Surrogate-model predictions

a film of Fm-3m Pb (100) on Im-3m Na (110) was studied in ML-r2SCAN+rVV10, where its interfacial work of separation equals 0.91 J/m².
Within ML-r2SCAN+rVV10, a film of P4/nmm ZrS (001) on Fm-3m LaTe (100) is found to have an interfacial work of separation of 0.77 J/m².
Within ML-r2SCAN+rVV10, Sb (0001)/Mo-terminated MoB2 (0001) (rhombohedral MoB2 type) (remark: this method has passed no lab check, and failed one on pairs that react) is found to have an interfacial work of separation of 2.03 J/m².
Pmmn Cu3Sn(001) on Pm-3m TbHg(100) was studied in ML-r2SCAN+rVV10, where its interfacial work of separation equals 2.52 J/m².
a film of Pnma Co2Si (101) on I-42d SiO2 (110) was studied in ML-r2SCAN+rVV10 (remark: this method failed a lab check: work of separation), where its interfacial work of separation equals 1.86 J/m².
a film of P63/mmc InSe (0001) on P63/m LaBr3 (10-10) was studied in ML-r2SCAN+rVV10, where its interfacial work of separation equals 0.16 J/m².
Within ML-r2SCAN+rVV10, a film of Im-3m W (100) on Fm-3m TbAs (100) is found to have an interfacial work of separation of 2.77 J/m².
Within ML-r2SCAN+rVV10, a film of Pm-3n Nb3Sn (100) on P63/mmc LiO (11-20) (remark: this method failed a lab check: work of separation) is found to have an interfacial work of separation of 5.99 J/m².
Within ML-r2SCAN+rVV10, a film of P21/c Ca3WO6 (010) on Fm-3m CeO2 (110) is found to have an interfacial work of separation of 1.41 J/m².
Within ML-r2SCAN+rVV10, a film of R-3m HgIn (10-14) on P-3m1 Ti2O (01-11) is found to have an interfacial work of separation of 2 J/m².
Within ML-r2SCAN+rVV10, a film of I41/amd Sn (110) on P63/mmc La (0001) is found to have an interfacial work of separation of 2.39 J/m².
a film of P6/mmm FeSn (10-10) on Im-3m Na (100) was studied in ML-r2SCAN+rVV10, where its interfacial work of separation equals 1.21 J/m².
a film of I-42d MgGeAs2 (001) on I4/mmm Ba2SnO4 (001) was studied in ML-r2SCAN+rVV10, where its interfacial work of separation equals 1.02 J/m².
a film of P-6m2 TaN (11-20) on Fm-3m ScS (100) was studied in ML-r2SCAN+rVV10, where its interfacial work of separation equals 2.09 J/m².
Within ML-r2SCAN+rVV10, a film of P63/mmc C (0001) on R-3m KErTe2 (10-11) (remark: this method failed a lab check: work of separation) is found to have an interfacial work of separation of 0.23 J/m².
Within ML-r2SCAN+rVV10, a film of P4/nmm PrOCl (001) on P4/nmm LaOCl (001) is found to have an interfacial work of separation of 0.79 J/m².
a film of Ibam Ti6Ge5 (011) on R-3c Ga2O3 (10-11) was studied in ML-r2SCAN+rVV10 (remark: this method failed a lab check: work of separation), where its interfacial work of separation equals 2.65 J/m².
Within ML-r2SCAN+rVV10, a film of I4/mcm Ta2Ni (110) on Pnma Co2Si (001) is found to have an interfacial work of separation of 5.25 J/m².
Within ML-r2SCAN+rVV10, Cc Cu2SiS3(010) on Fm-3m Mg2Si(110) is found to have an interfacial work of separation of 0.95 J/m².
Fm-3m Pt(111) on Pm-3m YbHg(111) was studied in ML-r2SCAN+rVV10, where its interfacial work of separation equals 3.4 J/m².
Within ML-r2SCAN+rVV10, P-3m1 SrZn2P2(0001) on R3m InSe(0001) is found to have an interfacial work of separation of 0.48 J/m².
Within ML-r2SCAN+rVV10, a film of P6/mmm YCo5 (11-21) on Pmn21 Te2SO7 (010) (remark: this method failed a lab check: work of separation) is found to have an interfacial work of separation of 0.88 J/m².
Fm-3m Au(111) on I-42d ZnGeP2(110) was studied in ML-r2SCAN+rVV10 (remark: this method failed a lab check: work of separation), where its interfacial work of separation equals 1.61 J/m².
a film of P63/mmc Ta2AlC (0001) on P63mc CdS (0001)A was studied in ML-r2SCAN+rVV10 (remark: this method failed a lab check: work of separation), where its interfacial work of separation equals 3.22 J/m².
a film of I4/mcm CoSn2 (110) on I4/mcm TlInTe2 (110) was studied in ML-r2SCAN+rVV10 (remark: this method failed a lab check: work of separation), where its interfacial work of separation equals 0.8 J/m².
Within ML-r2SCAN+rVV10, a film of P63/mcm Sc5Ge3 (10-10) on P-3m1 CaI2 (0001) (remark: this method failed a lab check: work of separation) is found to have an interfacial work of separation of 0.34 J/m².
I4/m Ti5Te4(100) on Fm-3m NaBr(110) was studied in ML-r2SCAN+rVV10 (remark: this method failed a lab check: work of separation), where its interfacial work of separation equals 0.21 J/m².
Ce (001)/TaN (001) (rock salt structure) was studied in ML-r2SCAN+rVV10 (remark: this method has passed no lab check, and failed one on pairs that react), where its interfacial work of separation equals 2.19 J/m².
Within ML-r2SCAN+rVV10, a film of P63/mmc AuSn (0001) on R-3m Sr2NBr (10-14) (remark: this method failed a lab check: work of separation) is found to have an interfacial work of separation of 1.2 J/m².
a film of Fd-3m Bi2Ru2O7 (110) on P4/mmm TiAl (101) was studied in ML-r2SCAN+rVV10, where its interfacial work of separation equals 4.42 J/m².
Within ML-r2SCAN+rVV10, TiAl (101)/LaScO3 (001) (orthorhombic perovskite type) (remark: this method failed a lab check: a work of adhesion's change between two substrates) is found to have an interfacial work of separation of 1.73 J/m².
a film of Fm-3m Al (110) on P4/mmm Sr2Nb5O9 (001) was studied in ML-r2SCAN+rVV10, where its interfacial work of separation equals 1.55 J/m².